Surrogate-model predictions

Within ML-estimated r2SCAN+rVV10, cubic Cu3Au (111) with a ζ-Fe2N-type W2C (010) overlayer is found to have a work of separation of 3.8 J/m².
Within ML-estimated r2SCAN+rVV10, cubic ZrRh3 (100) with a hexagonal NbN (10-10) overlayer is found to have a work of separation of 3.4 J/m².
Pm-3n Mo3Ge(111) on R-3m RbNdO2(0001) was studied in ML-estimated r2SCAN+rVV10 (remark: this method failed a lab check: work of separation), where its work of separation equals 0.6 J/m².
cubic Ar (100) with a monoclinic ScNbO4 (110) overlayer was studied in ML-estimated r2SCAN+rVV10, where its work of separation equals 0.2 J/m².
Imma BaAg2(121) on Fddd Sc2S3(001) was studied in ML-estimated r2SCAN+rVV10 (remark: this method failed a lab check: work of separation), where its work of separation equals 1 J/m².
Within ML-estimated r2SCAN+rVV10, P63/mmc Hf(0001) on P-421c Pd4S(001) is found to have a work of separation of 5 J/m².
hexagonal Si3N4 (10-10) with a cubic BaNbO3 (100) overlayer was studied in ML-estimated r2SCAN+rVV10 (remark: this method failed a lab check: work of separation), where its work of separation equals 2.3 J/m².
rhombohedral As (0001) with a CaF2-type NiSi2 (110) overlayer was studied in ML-estimated r2SCAN+rVV10, where its work of separation equals 0.5 J/m².
Within ML-estimated r2SCAN+rVV10, monoclinic CoGe (100) with a cubic Yb (111) overlayer is found to have a work of separation of 2.5 J/m².
a Cd (0001) coating on Pt-terminated PtCoO2 (0001) (delafossite structure) was studied in ML-estimated r2SCAN+rVV10 (remark: this method has passed no lab check, and failed one on pairs that react), where its work of separation equals 3.4 J/m².
P42/n Hf3Ge(100) on Fm-3m MgSe(100) was studied in ML-estimated r2SCAN+rVV10 (remark: this method failed a lab check: work of separation), where its work of separation equals 1.7 J/m².
Within ML-estimated r2SCAN+rVV10, α-V3S (100) with a MgCu2-type YPt2 (110) overlayer is found to have a work of separation of 3.3 J/m².
tetragonal BaTiO3 (100) with a tetragonal HfH2 (101) overlayer was studied in ML-estimated r2SCAN+rVV10 (remark: this method failed a lab check: work of separation), where its work of separation equals 2 J/m².
Within ML-estimated r2SCAN+rVV10, tetragonal MoO2 (101) with a hexagonal Co (0001) overlayer is found to have a work of separation of 2.3 J/m².
Within ML-estimated r2SCAN+rVV10, A15 Nb3Te (110) with a CsCl-type YAg (110) overlayer is found to have a work of separation of 3 J/m².
hexagonal ZrB2 (11-20) with a hexagonal Ti3Se4 (11-20) overlayer was studied in ML-estimated r2SCAN+rVV10, where its work of separation equals 1.4 J/m².
Within ML-estimated r2SCAN+rVV10, orthorhombic NbB (010) with a B1 NdS (100) overlayer is found to have a work of separation of 2.2 J/m².
Within ML-estimated r2SCAN+rVV10, tetragonal K2MgH4 (001) with a cubic LaRu2 (111) overlayer (remark: this method failed a lab check: work of separation) is found to have a work of separation of 0.7 J/m².
Within ML-estimated r2SCAN+rVV10, Ta(110) on Ta-ended TaN(10−12) (tungsten carbide structure) (remark: this method has passed no lab check, and failed one on pairs that react) is found to have a work of separation of 4.2 J/m².
orthorhombic perovskite YScO3 (100) with a rhombohedral BiAlO3 (11-20) overlayer was studied in ML-estimated r2SCAN+rVV10, where its work of separation equals 2.8 J/m².
Within ML-estimated r2SCAN+rVV10, cubic ScNiSb (100) with a rock-salt NbN (100) overlayer (remark: this method failed a lab check: work of separation) is found to have a work of separation of 1.8 J/m².
Within ML-estimated r2SCAN+rVV10, tetragonal BaTiO3 (110) with a tetragonal AlInAs2 (001) [zincblende (100)] overlayer is found to have a work of separation of 0.8 J/m².
Within ML-estimated r2SCAN+rVV10, rhombohedral YOF (0001) with a fcc Cu (110) overlayer (remark: this method failed a lab check: work of separation) is found to have a work of separation of 0.5 J/m².
Within ML-estimated r2SCAN+rVV10, an Al (001) coating on IrO2 (100) (rutile structure) (remark: this method has passed no lab check, and failed one on pairs that react) is found to have a work of separation of 4.8 J/m².